These calculated values have been blurred a little, so none is exact

Calculations on niobium on the hafnium site neighboring tin on the hafnium site (NbHf–SnHf) in m-hafnium dioxide with approximate HSE06 yield a pair binding energy (Nb(Hf)^• + Sn(Hf)^× ⇌ (Nb(Hf)–Sn(Hf))^•, positive = bound) of 0.2 eV.